Estimates from a network trained on simulations for materials that may not exist (not simulated directly)

At the ML-r2SCAN+rVV10 with HSE06 band edges level, monolayer MoSi2N4 on ZrTe2 (remark: this method failed a lab check) shows an n-type barrier height of 1.37 eV.
According to ML-r2SCAN+rVV10 with HSE06 band edges, GaS monolayer in contact with Ag(111) (remark: this method failed a lab check) has an n-type barrier height of 0.46 eV.
According to ML-r2SCAN+rVV10 with HSE06 band edges, PbI2 monolayer in contact with Au(100) (remark: this method failed a lab check) has an n-type barrier height of 0.24 eV.
At the ML-r2SCAN+rVV10 with HSE06 band edges level, Sb2Te3 monolayer in contact with Ag(110) (remark: this method failed a lab check) shows an n-type barrier height of -0.32 eV.
According to ML-r2SCAN+rVV10 with HSE06 band edges, monolayer GaTe on TiTe2 (remark: this method failed a lab check) has an n-type barrier height of 1.33 eV.
According to ML-r2SCAN+rVV10 with HSE06 band edges, MoSe2 monolayer in contact with TaSe2 (remark: this method failed a lab check) has an n-type barrier height of 1.58 eV.
According to ML-r2SCAN+rVV10 with HSE06 band edges, WSi2N4 monolayer in contact with PdTe2 (remark: this method failed a lab check) has an n-type barrier height of 1.73 eV.
According to ML-r2SCAN+rVV10 with HSE06 band edges, monolayer MoSe2 on In(001) (remark: this method failed a lab check) has an n-type barrier height of 0.53 eV.
At the ML-r2SCAN+rVV10 with HSE06 band edges level, WSi2N4 monolayer in contact with Td-MoTe2 (remark: this method failed a lab check) shows an n-type barrier height of 1.68 eV.
At the ML-r2SCAN+rVV10 with HSE06 band edges level, GaTe monolayer in contact with Ru(11-20) (remark: this method failed a lab check) shows an n-type barrier height of 0.88 eV.
At the ML-r2SCAN+rVV10 with HSE06 band edges level, monolayer GaSe on Ru(0001) (remark: this method failed a lab check) shows an n-type barrier height of 0.90 eV.
According to ML-r2SCAN+rVV10 with HSE06 band edges, monolayer α-In2Se3 (octahedral In down) on In(001) (remark: this method failed a lab check) has an n-type barrier height of -0.53 eV.
At the ML-r2SCAN+rVV10 with HSE06 band edges level, MoSi2N4 monolayer in contact with Ti3C2Cl2 (remark: this method failed a lab check) shows an n-type barrier height of 1.24 eV.
At the ML-r2SCAN+rVV10 with HSE06 band edges level, MoSSe monolayer (Se side down) in contact with CoSi2(111) (remark: this method failed a lab check) shows an n-type barrier height of 1.41 eV.
According to ML-r2SCAN+rVV10 with HSE06 band edges, α-In2Se3 monolayer (tetrahedral In down) in contact with VS2 (remark: this method failed a lab check) has an n-type barrier height of 1.28 eV.
At the ML-r2SCAN+rVV10 with HSE06 band edges level, α-In2Se3 monolayer (tetrahedral In down) in contact with Ag(100) (remark: this method failed a lab check) shows an n-type barrier height of 0.12 eV.